Estimates for ideal, clean interfaces

Y₂BiO₂ (001) on TiSi₂ (010) [Cmcm] / ML-estimated r2SCAN+rVV10 / work of separation per unit area: 2.6 J/m²
OsAs₂ (010) on Tb₂O₂Te (102) / ML-estimated r2SCAN+rVV10 / work of separation per unit area: 0.71 J/m²
ZrGe (001) on Ru₂Si (001) / ML-estimated r2SCAN+rVV10 / work of separation per unit area: 3.24 J/m²
LaNi₂ (111) on YNi₂ (111) / ML-estimated r2SCAN+rVV10 / work of separation per unit area: 3.19 J/m²
P63/mmc Ti2GaN(0001) on Pca21 HfO2(100) / ML-estimated r2SCAN+rVV10 (remark: this method failed a lab check: work of separation) / work of separation per unit area: 3.1 J/m²
CuBS₂ (101) on AlN (11-20) / ML-estimated r2SCAN+rVV10 / work of separation per unit area: 1.19 J/m²
Mo₃B₂ (100) on rock-salt NbN (100) / ML-estimated r2SCAN+rVV10 / work of separation per unit area: 4.6 J/m²
Fm-3m Rb2PtCl6(111) on Fm-3m K2Te(111) / ML-estimated r2SCAN+rVV10 / work of separation per unit area: 0.25 J/m²
FePt (100) on La₄Ti₃O₁₂ (10-14) / ML-estimated r2SCAN+rVV10 (remark: this method failed a lab check: work of separation) / work of separation per unit area: 1.39 J/m²
ZnIn₂Se₄ (001) on BaSiO₃ (001) / ML-estimated r2SCAN+rVV10 / work of separation per unit area: 0.75 J/m²
YB₂ (10-11) on FeNi₃ (111) / ML-estimated r2SCAN+rVV10 / work of separation per unit area: 3.35 J/m²
SrO (001)/Mo (110) interface / ML-estimated r2SCAN+rVV10 (remark: this method failed a lab check: a work of adhesion's change between two substrates) / interface separation energy: 1.14 J/m²
Tm (0001) on RbPrSe₂ (10-14) / ML-estimated r2SCAN+rVV10 (remark: this method failed a lab check: work of separation) / work of separation per unit area: 1.16 J/m²
PdHg (101) on MoC (10-10) / ML-estimated r2SCAN+rVV10 / work of separation per unit area: 2.59 J/m²
ZrTe (10-10) on NdGa₂ (10-11) / ML-estimated r2SCAN+rVV10 / work of separation per unit area: 1.05 J/m²
P63/mmc Co(10-11) on P3221 SiO2(01-11) / ML-estimated r2SCAN+rVV10 (remark: this method failed a lab check: work of separation) / work of separation per unit area: 1.79 J/m²
P6/mmm NbAu2(11-20) on Cmce Bi2TeO6(010) / ML-estimated r2SCAN+rVV10 (remark: this method failed a lab check: work of separation) / work of separation per unit area: 2.36 J/m²
Cr₂O₃ (0001) on SrF₂ (111) / ML-estimated r2SCAN+rVV10 / work of separation per unit area: 0.82 J/m²
Rb₂Se (110) on YNiSb (110) / ML-estimated r2SCAN+rVV10 / work of separation per unit area: 0.93 J/m²
Pnma Co2Si(001) on P63/mmc Sc2O2S(0001) / ML-estimated r2SCAN+rVV10 (remark: this method failed a lab check: work of separation) / work of separation per unit area: 0.99 J/m²
rock-salt NbN (100) on HfRu (100) / ML-estimated r2SCAN+rVV10 / work of separation per unit area: 5.07 J/m²
SrO (001)/Au (001) interface / ML-estimated r2SCAN+rVV10 (remark: this method failed a lab check: a work of adhesion's change between two substrates) / interface separation energy: 0.92 J/m²
β-Co (100) on Ni₂Si (001) / ML-estimated r2SCAN+rVV10 / work of separation per unit area: 4.43 J/m²
PbSe (100) on FeGa₃ (001) / ML-estimated r2SCAN+rVV10 / work of separation per unit area: 0.95 J/m²
Ibam SiS2(100) on Amm2 BaTiO3(010) / ML-estimated r2SCAN+rVV10 / work of separation per unit area: 0.26 J/m²
CsAgO (110) on MoSe₂ (0001) / ML-estimated r2SCAN+rVV10 / work of separation per unit area: 0.33 J/m²
Ce(111) on C(111) (diamond structure) / ML-estimated r2SCAN+rVV10 (remark: this method failed its lab check) / interface separation energy: 2.15 J/m²
NbGa₃ (101) on LaRh₂ (100) / ML-estimated r2SCAN+rVV10 / work of separation per unit area: 3.32 J/m²
Pd (110) on Ti₅Si₃ (10-11) / ML-estimated r2SCAN+rVV10 / work of separation per unit area: 4.98 J/m²
K (111) on Y₄C₅ (010) / ML-estimated r2SCAN+rVV10 / work of separation per unit area: 0.95 J/m²
PtS (001) on PtO₂ (010) / ML-estimated r2SCAN+rVV10 / work of separation per unit area: 1.28 J/m²
MgAl₂O₄ (100) on MgBe₂N₂ (10-11) / ML-estimated r2SCAN+rVV10 / work of separation per unit area: 1.52 J/m²